# Values estimated by a neural network for possibly hypothetical materials (not calculations)

[ML-DFT (r2SCAN)] Fe2SnS4 (101) surface (Pnma): surface energy γ = 0.37 J/m2